Formula, Method, Remark, Result
amorphous Fe86Si7B7, ML-r²SCAN, a learned potential made the glass; the modulus is about 15% above a fully relaxed glass's, Young's modulus 153 GPa
hexagonal WSe2(0001)/cubic AlAs(110), ML-r²SCAN+rVV10, this method failed a lab check, work of separation 0.24 J/m²